Machine-learning estimates, not calculations

Compound; Theory; Remark; Work of separation W_sep [J/m²]
YH2(111) (Fm-3m)/GeO2(110) (P42/mnm); ML-r2SCAN+rVV10; this method failed a lab check: work of separation; 2.15
InNbO4(010) (P2/c)/Ag2GeO3(010) (P212121); ML-r2SCAN+rVV10; -; 1.47
YIr2(100) (Fd-3m)/NbRu(111) (P4/mmm); ML-r2SCAN+rVV10; -; 4.63
Ag2ZnSiS4(010) (Pc)/AgCu2PS4(010) (Pmn21); ML-r2SCAN+rVV10; -; 0.62
Sn(100) (I41/amd)/RuO2(101) (P42/mnm); ML-r2SCAN+rVV10; -; 1.3
P4/mmm CoPt(100) on Imma BaAg2(121); ML-r2SCAN+rVV10; -; 2.42
AgI(110) (F-43m)/SrTiO3(110) (Pm-3m); ML-r2SCAN+rVV10; -; 0.41
Fm-3m Cu(100) on Fm-3m YB12(110); ML-r2SCAN+rVV10; -; 3.58
Pm-3m ErMg(111) on Pm-3m ZrRu(110); ML-r2SCAN+rVV10; -; 3.03
Ca3WO6(001) (P21/c)/AlInN2(100) (Pmc21) [wurtzite (11-20)]; ML-r2SCAN+rVV10; -; 2.85
RbBr(100) (Fm-3m)/C(110) (Fd-3m); ML-r2SCAN+rVV10; -; 0.36
ZrN(100) (Fm-3m)/AuSn(10-10) (P63/mmc); ML-r2SCAN+rVV10; -; 1.37
ZrTe5(010) (Cmcm)/BaAg5(10-10) (P6/mmm); ML-r2SCAN+rVV10; -; 1.15
Pd(100) (Fm-3m)/HfSe3(101) (P21/m); ML-r2SCAN+rVV10; this method failed a lab check: work of separation; 2.04
CoPt(001) (P4/mmm)/NdPt2(110) (Fd-3m); ML-r2SCAN+rVV10; -; 3.93
RuB2(110) (Pmmn)/SnTe(110) (Fm-3m); ML-r2SCAN+rVV10; this method failed a lab check: work of separation; 1.22
Cmcm Pd3Te2(110) on I41md NbAs(103); ML-r2SCAN+rVV10; -; 1.77
ZrGe(001) (Pnma)/ScVO4(100) (I41/amd); ML-r2SCAN+rVV10; this method failed a lab check: work of separation; 0.89
YbIn(110) (Pm-3m)/LaMg3(111) (Fm-3m); ML-r2SCAN+rVV10; -; 1.81
P-3m1 PtS2(0001) on Cc Ga2S3(010); ML-r2SCAN+rVV10; -; 0.21
BaAg5(11-21) (P6/mmm)/YPt2(110) (Fd-3m); ML-r2SCAN+rVV10; -; 2.26
Er(0001) (P63/mmc)/KCl(110) (Fm-3m); ML-r2SCAN+rVV10; this method failed a lab check: work of separation; 0.47
BAs(111)A (F-43m)/CuInO2(01-12) (R-3m); ML-r2SCAN+rVV10; -; 2.24
Bi2MgO6(110) (P42/mnm)/KMgF3(110) (Pm-3m); ML-r2SCAN+rVV10; -; 1.06